Surrogate-model predictions

## P63/mmc Zn(0001) on Pm-3m TbHg(111)
estimated r2SCAN+rVV10 results
work of separation: 1.9 J/m²

## Sr2NI(10-14) with a TiSi(001) overlayer
estimated r2SCAN+rVV10 results
remark: this method failed a lab check: work of separation
work of separation: 0.9 J/m²

## Ta5B6(010) with a Ti2N(111) overlayer
estimated r2SCAN+rVV10 results
work of separation: 5.3 J/m²

## BeSe(111)A with a Pt(111) overlayer
estimated r2SCAN+rVV10 results
remark: this method failed a lab check: work of separation
work of separation: 1.6 J/m²

## P63/m Nb3S4(10-10) on Pm-3m NbRh3(100)
estimated r2SCAN+rVV10 results
work of separation: 2.3 J/m²

## ZnSe(110) with a ZrPtGe(001) overlayer
estimated r2SCAN+rVV10 results
remark: this method failed a lab check: work of separation
work of separation: 1.1 J/m²

## P-6m2 MoP(10-11) on R-3m SmSI(0001)
estimated r2SCAN+rVV10 results
remark: this method failed a lab check: work of separation
work of separation: 0.6 J/m²

## NbAs(001) with an AlTi4N3(0001) overlayer
estimated r2SCAN+rVV10 results
work of separation: 4.5 J/m²

## P42/mnm GeO2(101) on P63/mmc Na3As(0001)
estimated r2SCAN+rVV10 results
work of separation: 1.1 J/m²

## Ni(111)–MnP-structured IrSi(011) interface
estimated r2SCAN+rVV10 results
remark: this method has passed no lab check, and failed one on pairs that react
work of separation: 3.8 J/m²

## BiCuS2(001) with a MgO(100) overlayer
estimated r2SCAN+rVV10 results
work of separation: 0.4 J/m²

## LaRu2(100) with a CaAg(001) overlayer
estimated r2SCAN+rVV10 results
work of separation: 2.2 J/m²